Estimates, from a fitted model

Inset: Tm0.92Lu0.08OBr; ML-estimated volume per atom = 19.54 Å³.
the europium iridium sulfide EuIrS₃ features an ML-estimated band-gap energy of 0.92 eV.
For K₂Sr₂S₃O₁₂, the room-temperature ML-estimated refractive index is 1.5.
Recall: the ML-estimated room-temperature thermal conductivity of the platinum sulfide Pt₄S is 19.2 W/mK.
The ML-estimated bulk modulus of KSrAgHfO₄ is on the order of 120 GPa.
MnCa₂SbO₆ sample notes — ML-estimated energy gap should be 1.45 eV.
The material of interest, the rubidium copper bismuth sulfide Rb₄Cu₃Bi₉S₁₇, has an ML-estimated bandgap of 0.21 electron-volts.
Per our discussion, LiIO₂ has an ML-estimated characteristic Debye temperature of 206 K.
<!-- Y₂Se₃O₁₂ ML-estimated refractive index n: 1.70 -->
Likewise, the cadmium chromium telluride CdCr₂Te₄ possesses an ML-estimated band gap energy of 0.59 electron-volts.
Property summary for the nickel platinum oxide NiPtO₃ [R3̄]: ML-estimated fundamental gap, 2.7 electronvolts.
As a reference point, BaCoSeO has an ML-estimated band gap of 1.69 eV.
Parameter used for tellurium monoxide — ML-estimated band gap: 3.08 eV
Using intermetallic RhAl₂? Its ML-estimated formation enthalpy per atom is -0.81 eV/atom.
> what's the room-temperature ML-estimated band gap of RbFeSe₀.₀₄S₁.₉₆?
1.6 eV
The ML-estimated band gap E_g of the cesium tin indium iodide Cs₂Sn₀.₇₉In₀.₂₁I₅.₉₁ (Fm3̄m) (room temperature) is 1.0 electron volts.